titanium palladium gallium antimonide Ti2Pd2GaSb (I-42d), (102) facet by ML-r2SCAN meta-GGA => γ_surf 1.6 J/m²
MgSiAsP (I212121), interstitial Pd by an ML model of the study of a defect (r2SCAN, against HSE06's band edges) (remark: further charges may be stable) => defect formation enthalpy at mid-gap EF under the growth conditions most favourable to the defect 1.6 eV